ML-r²SCAN+rVV10 predicts that a (111) slab of Cd6GeSe8 (F-43m, cubic) has a surface energy per unit area of 0.5 J m⁻².

ML-r²SCAN with HSE06's shift gives amorphous Ga35Se51S14 (at.%) (remark: a learned potential made the glass; this method failed a lab check) a predicted Tauc-plot optical bandgap of 1.8 eV.